Rough figures, taken from calculations and perturbed at random

Formula & System & Method & Remark & Thermodynamic charge transition level (0/-2) from the valence band [eV] \\
\hline
monoclinic HfO2 & substitutional Ca on the Hf site with Ti on the Hf sublattice as its nearest neighbour & approximate HSE06 & the host may rearrange around Ca_Hf–Ti_Hf(0) & 1.61 \\